TaSe2S in Cmcm was studied in ML-HSE06, where its predicted band gap equals 0.00 eV.